Estimated by a model fitted to DFT

At the ML-estimated DFT (r2SCAN) level, diffusion of carbon-site bismuth via carbon vacancies in 3C-SiC (neutral) shows a migration barrier of 6 eV.